BaRh2Ga2 [I4/mmm] by ML-r²SCAN -> estimated band gap 0.00 eV
a-Ti-Si-Sc-O (cation ratio Ti:Si:Sc = 34:33:33) by ML-HSE (remark: a learned potential made the glass) -> estimated gap with tail states 4.47 eV
KNa3Ca3ZnF12 [C2/c], at 300 kelvin by ML-r²SCAN -> isotopically pure lattice thermal conductivity 1.67 W/(m K)
Tl(0001) on AlF3(01−12) by ML-r²SCAN+rVV10 with HSE06 band edges -> electron barrier 1.30 eV
Sn2GeO6 [Ibam] by ML-HSE -> electronic permittivity 2.80
PtGa2SiS6 [C2/c] by ML-r²SCAN -> electronic permittivity 6.78
Ti2BiO [I4/mmm] by ML-r²SCAN -> shear modulus 19.0 GPa
P19H20O [Cmc21], N incorporated on the O sublattice by ML-r²SCAN+rVV10 with HSE06 band edges (remark: further charges may be stable) -> transition level above valence band (+1/0) 0.15 eV
Fm-3m Au(111) on F-43m LiAlSi(110) by ML-r²SCAN+rVV10 (remark: this method failed a lab check) -> work of separation 2.02 J/m²
Zr2Ni2InBi [I-42d] by ML-HSE -> electronic permittivity 20.2
fcc Pt(100)/SiO2(101) (I-42d) contact by ML-r²SCAN+rVV10 with HSE06 band edges (remark: this method failed a lab check) -> electron barrier 4.04 eV
Cu5Au6 [I4/mmm], Au diffusion via vacancies, path: the easiest by ML-r²SCAN on a learned potential's paths -> migration barrier 0.64 eV